Estimated by a model fitted to DFT

Within ML-estimated r2SCAN+rVV10, full-Heusler Co<sub>2</sub>MnGe(100) with a hexagonal V<sub>2</sub>AlC(0001) overlayer is found to have a work of separation of 5.4 J/m².

Within ML-estimated r2SCAN+rVV10, α-V<sub>3</sub>S(110) with a tetragonal Hf<sub>2</sub>Si(001) overlayer is found to have a work of separation of 3.6 J/m².

Within ML-estimated r2SCAN+rVV10, Sc(0001) on Ta-terminated Ta<sub>2</sub>N(10−11) (remark: this method has passed no lab check, and failed one on pairs that react) is found to have a work of separation of 4 J/m².

TiAl3-type NbGa<sub>3</sub>(112) with a hexagonal MgB<sub>2</sub>(0001) overlayer was studied in ML-estimated r2SCAN+rVV10, where its work of separation equals 3.8 J/m².

P4/nmm PaAs2(001) on Pm-3m YAg(100) was studied in ML-estimated r2SCAN+rVV10, where its work of separation equals 2.2 J/m².

cubic HfO<sub>2</sub>(110) with a hexagonal NdGa<sub>2</sub>(0001) overlayer was studied in ML-estimated r2SCAN+rVV10 (remark: this method failed a lab check: work of separation), where its work of separation equals 1.9 J/m².

α-CaF<sub>2</sub>(111) with a monoclinic Zn<sub>2</sub>V<sub>2</sub>O<sub>7</sub>(110) overlayer was studied in ML-estimated r2SCAN+rVV10, where its work of separation equals 0.7 J/m².

Within ML-estimated r2SCAN+rVV10, hexagonal YSi<sub>2</sub>(11-20) with a γ-Ni(100) overlayer is found to have a work of separation of 3.8 J/m².